Machine-learning estimates, not calculations

## bixbyite In2O3 (Ia-3), single In vacancy immediately neighbouring Ga occupying one In site
surrogate HSE06 results
remark: shallow levels aren't counted
+1/0 charge-state transition energy above the VBM: 0.94 eV

## bulk 2H-MoS2, first-neighbour pair formed by Ge at a site normally held by Mo and one In atom in place of a host Mo atom
ML-predicted HSE06 results
pair binding energy for a Fermi level at the conduction band's bottom: -1.14 eV

## α-Al2O3, Fe on Al's site next to Zr on Al's site
surrogate HSE06 results
binding energy (attraction positive) for Fe_Al(-1) + Zr_Al(+1) → Fe_Al–Zr_Al(0): 1.02 eV

## HfZrO4 (Pc), complex of substitutional arsenic on the hafnium sublattice and phosphorus on the zirconium site, an ordered alloy
ML-predicted HSE06 results
binding energy (positive if they attract) (between neutral defects): 2.33 eV

## TaN (P-6m2), Y hopping via vacancies, WC-type, on Ta's site, paired with a vacancy of Ta
ML-r2SCAN results
migration barrier: 3.98 eV

## alpha-CaF2, sodium atom occupying a calcium site paired with tellurium in place of one fluorine atom
estimated HSE06 results
defect-pair binding energy for Na_Ca(0) + Te_F(+3) → Na_Ca–Te_F(+3): 2.72 eV

## Ta (Im-3m), Ga on Ta moving with a neighbouring V_Ta, bcc
surrogate r2SCAN results
migration energy: 0.97 eV

## wurtzite GaN, 1NN complex of the Hf-on-Ga substitution with Re at a site normally held by Ga
ML-estimated HSE06 results
binding energy for all-neutral constituents: 0.98 eV